1. cubic Mg₄Pt₇Ge₆ (Im-3m, #229): ML-DFT (r2SCAN) absorption of a small sphere in water (400 to 700 nm) 12 μm²/μm³
2. orthorhombic Ti₂V₃Al₃ (Pmmm, #47): ML-DFT (r2SCAN) transverse sound speed 4.0 km/s